## triclinic Na$_3$LiW$_2$Mo$_4$Se$_8$(-111) (P-1)
ML-r2SCAN meta-GGA results
OH adsorption energy using the regularized-restored SCAN (r²SCAN) functional: -0.31 eV

## Ni (111) bonded to LaScO$_3$ (010)
ML-r2SCAN+rVV10 results
remark: this method failed a lab check
interface separation energy: 1.55 J m⁻²

## rhombohedral lanthanum indium sulfide (La$_9$In$_5$S$_{21}$) (R3), T = 300 K
ML-r2SCAN+rVV10 results
κ$_L$ (isotopically pure): 0.81 W/(m·K)

## W$_5$Si$_3$ contact on Si (110), with interfacial Pt
ML-r2SCAN with HSE06 band edges results
remark: this method failed a lab check
n-type Schottky barrier height: 0.71 eV

## β-(Al$_{0.75}$In$_{0.25}$)$_2$O$_3$/β-Al$_{0.25}$In$_{0.25}$Ga$_{1.5}$O$_3$ heterojunction, coherently strained to (−201)-oriented β-Ga$_2$O$_3$
an ML model of a dielectric-dependent hybrid with spin–orbit coupling results
remark: this method failed a lab check
conduction band offset of β-Al$_{0.25}$In$_{0.25}$Ga$_{1.5}$O$_3$ with respect to β-Al$_{1.5}$In$_{0.5}$O$_3$: -0.89 eV

## monoclinic C$_5$H$_4$O$_2$N$_2$ (P2$_1$/m)
ML-r2SCAN+rVV10 results
E$_f$: -0.24 eV atom⁻¹

## GaAlN2 (I-42d), P on Ga's site
ML-HSE06 hybrid DFT results
remark: further charges may be stable
donor level (1+/0) above E$_v$: 3.42 eV

## Sc$_2$O$_3$/InAs
ML-r2SCAN with hybrid band edges results
remark: a learned potential made the glass; this method failed a lab check
conduction band offset of Sc$_2$O$_3$ with respect to InAs: 3.30 eV

## monoclinic rubidium cerium lanthanum selenide (Rb$_2$CeLa$_2$Se$_6$) (C2/m)
ML-r2SCAN+rVV10 results
estimated band-gap energy: 1.24 eV

## monoclinic Ba$_3$Ni$_6$Sb$_2$P$_4$ (P2/c)
ML-HSE06 hybrid DFT results
estimated band-gap energy: 0.00 eV

## Ac2Ti2O7 (Fd-3m), Ac migration by the vacancy mechanism, charge: 3, path: the easiest
ML-r2SCAN on a learned potential's paths results
activation barrier for hopping: 2.52 eV

## cubic yttrium aluminum fluoride (YAlF$_6$) (Fm-3m)
ML-DD-r2SCANH with spin-orbit coupling results
estimated band-gap energy: 11.26 eV